Machine-learning estimates, not calculations

1. litharge-type SnO, Lu_Sn-N_O complex: estimated HSE06 binding energy of the pair in charge state -1 0 eV
2. SiGe, ordered as zinc blende (the real alloy is random), Be on Ge's site next to a vacancy of Si: surrogate HSE06 complex binding energy with E_F at mid-gap 0.43 eV
3. zinc-blende GaAs, one H atom in an interstitial position and C substituting for As on neighbouring sites: estimated HSE06 binding energy for E_F pinned at mid-gap 1.36 eV
4. cubic Sc2O3 (Ia-3), nearest-neighbour configuration of In on the Sc sublattice and Hf at a site normally held by Sc: estimated HSE06 (remark: shallow levels aren't counted) transition level below conduction band (-1/-2) 0.05 eV
5. diamond-cubic Ge (Fd-3m), complex of substitutional As on the Ge sublattice and a Na_i interstitial: ML-HSE06 (remark: shallow levels aren't counted) ε(+2/0) measured down from the conduction band edge 0.21 eV
6. rhombohedral YOF, interstitial Ti atom [+3]: ML-estimated r2SCAN long-range migration barrier 2.2 eV
7. WSe2 (P63/mmc), 0 state of S on interstitial sites, bulk 2H: estimated r2SCAN hopping barrier for long-range diffusion 1.15 eV
8. 4H-SiC (P63mc), 1NN complex of interstitial H with Fe at an interstitial site: ML-HSE06 Fermi-level-dependent binding energy at the valence band's top -0.34 eV
9. monoclinic ZrO2, C on O's site next to W on Zr's site: ML-estimated HSE06 binding energy when E_F lies at mid-gap 1.08 eV
10. InGaZnO4 (P2/m), Be on Ga's site next to Na on Ga's site, an ordered alloy: estimated HSE06 binding energy (Fermi level at the valence band's top) 1.1 eV
11. baddeleyite-type HfO2, Na on the Hf site next to Ni on the Hf site: ML-HSE06 (remark: shallow levels aren't counted) ε(-2/-3) − E_V 1.92 eV
12. sinoite (Si2N2O), nearest-neighbor pair of a Cu interstitial and a B_Si substitution: ML-estimated HSE06 (remark: shallow levels aren't counted) E(+1/0) − E_VBM 1.58 eV
13. anatase TiO2, tantalum in place of one titanium atom next to a Cr_i interstitial: ML-HSE06 binding energy of the neutral pair 0.06 eV
14. bulk hexagonal BN, complex of a N_B substitution and interstitial Cr: surrogate HSE06 energy released by the reaction N_B(0) + Cr_i(+1) → N_B–Cr_i(+1) 2.54 eV
15. wurtzite AlN, carbon in place of one nitrogen atom paired with tungsten in place of one aluminum atom: estimated HSE06 binding energy when E_F lies at the valence band's top -0.56 eV
16. ZnO (P63mc), migration of interstitial Pd, wurtzite, charge +3: ML-estimated HSE06 migration barrier 1 eV